Estimates for ideal, clean interfaces

Within estimated r2SCAN+rVV10, F-43m CuCl(110) on Pnnm CaBr2(110) is found to have a work of separation of 0.2 J m⁻².
Within estimated r2SCAN+rVV10, C2/m Hf2Te(001) on P4/mmm Ba2Nb5O9(001) is found to have a work of separation of 1.1 J m⁻².
cubic Ti3InN(111) on top of cubic LaNi2(111) was studied in estimated r2SCAN+rVV10, where its work of separation equals 2.5 J m⁻².
F-43m ZnS(110) on P2/c LuTaO4(010) was studied in estimated r2SCAN+rVV10, where its work of separation equals 0.5 J m⁻².
Within estimated r2SCAN+rVV10, K(110) on Ta3N5(110) (pseudobrookite structure) (remark: this method failed its lab check) is found to have a work of separation of 1 J m⁻².
orthorhombic AgCd2GaS4(100) on top of tetragonal Sr3SiO5(101) was studied in estimated r2SCAN+rVV10, where its work of separation equals 1.1 J m⁻².
Within estimated r2SCAN+rVV10, tetragonal MnF2(100) on top of orthorhombic SrCaSn(100) is found to have a work of separation of 1.5 J m⁻².
Within estimated r2SCAN+rVV10, cubic PdSb2(100) on top of tetragonal InGaSb2(001) [zincblende (100)] (remark: this method failed a lab check: work of separation) is found to have a work of separation of 1 J m⁻².
Within estimated r2SCAN+rVV10, cubic HfB12(100) on top of TaN(10-10) [P-62m] is found to have a work of separation of 4.4 J m⁻².
P-3m1 HfTe2(0001) on I4/mmm Ca4Sb2O(001) was studied in estimated r2SCAN+rVV10 (remark: this method failed a lab check: work of separation), where its work of separation equals 0.4 J m⁻².
Within estimated r2SCAN+rVV10, orthorhombic TiB(001) on top of cubic Tl2PtCl6(100) (remark: this method failed a lab check: work of separation) is found to have a work of separation of 1.8 J m⁻².
Within estimated r2SCAN+rVV10, tetragonal SrNb4O6(001) on top of orthorhombic Cu3Al(021) is found to have a work of separation of 1.6 J m⁻².
Within estimated r2SCAN+rVV10, cubic TmTl(111) on top of hexagonal K3Sb(0001) (remark: this method failed a lab check: work of separation) is found to have a work of separation of 0.7 J m⁻².
cubic Au(100) on top of tetragonal Ag2BaGeS4(001) was studied in estimated r2SCAN+rVV10 (remark: this method failed a lab check: work of separation), where its work of separation equals 1.1 J m⁻².
rhombohedral KSmS2(10-14) on top of rhombohedral RbTbS2(10-14) was studied in estimated r2SCAN+rVV10, where its work of separation equals 1 J m⁻².
Within estimated r2SCAN+rVV10, cubic Nb3Ge(111) on top of hexagonal CuI(10-10) (remark: this method failed a lab check: work of separation) is found to have a work of separation of 2 J m⁻².
hexagonal Zr5Al3C(10-10) on top of cubic Ge(110) was studied in estimated r2SCAN+rVV10 (remark: this method failed a lab check: work of separation), where its work of separation equals 2.6 J m⁻².
cubic FeRh(110) on top of cubic TiRu(111) was studied in estimated r2SCAN+rVV10, where its work of separation equals 4.1 J m⁻².
Within estimated r2SCAN+rVV10, cubic Mo3Si(110) on top of rhombohedral Al2O3(01-12) (remark: this method failed a lab check: work of separation) is found to have a work of separation of 2 J m⁻².
Within estimated r2SCAN+rVV10, hexagonal ZrNi3(10-10) on top of cubic LaP(100) (remark: this method failed a lab check: work of separation) is found to have a work of separation of 2.5 J m⁻².
Within estimated r2SCAN+rVV10, orthorhombic V3B4(001) on top of hexagonal Hf(10-11) is found to have a work of separation of 5.2 J m⁻².
Within estimated r2SCAN+rVV10, Ti(0001) on Sn-terminated SrSnO3(010) (remark: this method failed a lab check: a work of adhesion's change between two substrates) is found to have a work of separation of 5.4 J m⁻².
Within estimated r2SCAN+rVV10, hexagonal ZrTe(11-20) on top of cubic SiC2N4(110) (remark: this method failed a lab check: work of separation) is found to have a work of separation of 0.9 J m⁻².
Within estimated r2SCAN+rVV10, cubic Li(100) on top of orthorhombic CaBr2(100) (remark: this method failed a lab check: work of separation) is found to have a work of separation of 0.4 J m⁻².